Approximate values from a learned model for possibly hypothetical materials (not first-principles results):

When TlCs$_2$F$_5$ in C2/m is calculated with ML-r2SCANh, the electronic permittivity is 2.27. When amorphous Si63Y20Mg17 oxide is calculated with ML-r²SCAN (remark: a learned potential made the glass), the estimated gap with tail states is 4.62 eV.